Predictions of a model fitted to DFT for materials that may not exist:

crystal; symmetry; theory; remark; maximum zone-center phonon frequency (no LO-TO splitting) [cm-1]
Cs2ZnSnTe2Se2; Fmm2; ML-r2SCAN+rVV10; without LO-TO splitting; 236
Ga3Al2; P42/mnm; ML-r2SCAN; without LO-TO splitting; 292